{"compound": "R-3m SrSn2As2(0001) on F-43m BeSe(110)", "method": "ML-r2SCAN+rVV10 with HSE06 band edges", "remark": "this method failed a lab check", "Schottky barrier Φn [eV]": 0.91}
{"compound": "Nb2AgTe4 bilayer", "method": "ML-r2SCAN+rVV10", "remark": "this method failed a lab check", "W_sep [J/m2]": 0.449}